crystal	symmetry	system	functional	ionization energy [eV]
AlCsSe₄Th(10-12)	P31c	-	ML-r²SCAN+rVV10	5.08
CrInMnO₄(101)	Imma	-	ML-r²SCAN+U	4.18
CdSeTeZn(010)	Cc	-	ML-r²SCAN+rVV10	5.69
magnesium wolframate(001)	P-1	-	ML-r²SCAN+U	8.07
K2TiSi3O9	P63/m	(10-10) surface	ML-r2SCAN	6.36
Ca₂O₆TcTi(101)	P2₁/c	-	ML-r²SCAN+rVV10	3.85
SrSi4O9	Ima2	(110) surface	ML-r²SCAN+U	6.57
NaO₄RhTi(110)	Imma	-	ML-r2SCAN	4.38